# A fitted model's guesses for materials that may not exist

ML-r2SCAN+rVV10 run on orthorhombic BiYCs2Te(010) (Pmma) finished: IP = 2.32 eV
ML-r2SCAN+rVV10 run on rhombohedral HfSrO3(10-11) (R-3c) finished: IP = 5.32 eV